amorphous SiO2/HfO2 with an oxide layer of Te by ML-r2SCAN (remark: a learned potential made the glass; this method failed a lab check; the HfO2 is largely crystalline) -> ΔVt -0.913 V
(Cs,Nb)Ox-inserted amorphous SiO2/HfO2 (inserted cations: 50% Cs, 50% Nb) by ML-r2SCAN (remark: a learned potential made the glass; this method failed a lab check; the HfO2 is largely crystalline) -> ΔVt -1.214 V
amorphous SiO2/HfO2 with an oxide layer of 50% Li and 50% Zr by ML-r2SCAN (remark: a learned potential made the glass; this method failed a lab check; the HfO2 is largely crystalline) -> ΔVt -0.561 V
amorphous SiO2/HfO2 with an oxide layer of 75% V and 25% Sc by ML-r2SCAN (remark: a learned potential made the glass; this method failed a lab check; the HfO2 is largely crystalline) -> ΔVt -0.181 V
amorphous SiO2/HfO2 with an oxide layer of 50% Lu and 50% Yb, at 3.6×10¹⁴ cations/cm² by ML-r2SCAN (remark: a learned potential made the glass; this method failed a lab check; the HfO2 is largely crystalline) -> ΔVt -0.262 V
amorphous SiO2/HfO2 with an oxide layer of 50% Ce and 50% Gd by ML-r2SCAN (remark: a learned potential made the glass; this method failed a lab check; the HfO2 is largely crystalline) -> ΔVt -0.475 V
(Ta,Nd)Ox-inserted amorphous SiO2/HfO2 (inserted cations: 75% Ta, 25% Nd) by ML-r2SCAN (remark: a learned potential made the glass; this method failed a lab check; the HfO2 is largely crystalline) -> ΔVt -0.223 V
(Mg,Sr)Ox-inserted amorphous SiO2/HfO2 (inserted cations: 50% Mg, 50% Sr) by ML-r2SCAN (remark: a learned potential made the glass; this method failed a lab check; the HfO2 is largely crystalline) -> ΔVt -0.820 V
amorphous SiO2/HfO2 with an oxide layer of 75% Ca and 25% Dy by ML-r2SCAN (remark: a learned potential made the glass; this method failed a lab check; the HfO2 is largely crystalline) -> ΔVt -0.770 V
a-SiO2/a-HfO2 (oxide layer: 50% Ge + 50% Y, 3.6×10¹⁴ cations/cm²) by ML-r2SCAN (remark: a learned potential made the glass; this method failed a lab check; the HfO2 is largely crystalline) -> ΔVt -0.190 V
(Lu,P)Ox-inserted amorphous SiO2/HfO2 (inserted cations: 50% Lu, 50% P) by ML-r2SCAN (remark: a learned potential made the glass; this method failed a lab check; the HfO2 is largely crystalline) -> ΔVt -0.267 V
(La,Hg)Ox-inserted amorphous SiO2/HfO2 (inserted cations: 75% La, 25% Hg) by ML-r2SCAN (remark: a learned potential made the glass; this method failed a lab check; the HfO2 is largely crystalline) -> ΔVt -0.783 V
(Ho,Cs)Ox-inserted amorphous SiO2/HfO2 (inserted cations: 75% Ho, 25% Cs) by ML-r2SCAN (remark: a learned potential made the glass; this method failed a lab check; the HfO2 is largely crystalline) -> ΔVt -0.700 V
amorphous SiO2–HfO2 dielectric stack whose germanium oxide interlayer contains 10.9×10¹⁴ cations per square centimetre by ML-r2SCAN (remark: a learned potential made the glass; this method failed a lab check; the HfO2 is largely crystalline) -> ΔVt -0.060 V
a-SiO2/a-HfO2 (oxide layer: 50% Ga + 50% La, 3.6×10¹⁴ cations/cm²) by ML-r2SCAN (remark: a learned potential made the glass; this method failed a lab check; the HfO2 is largely crystalline) -> ΔVt -0.357 V
(Ce,Ti)Ox-inserted amorphous SiO2/HfO2 (inserted cations: 75% Ce, 25% Ti) by ML-r2SCAN (remark: a learned potential made the glass; this method failed a lab check; the HfO2 is largely crystalline) -> ΔVt -0.449 V